1. non-crystalline SrO–SiO$_{2}$ (69 mol% SrO, 31 mol% SiO$_{2}$): ML-r²SCAN+rVV10 (remark: a learned potential made the glass) mean number of nearest neighbours around a cation 5.7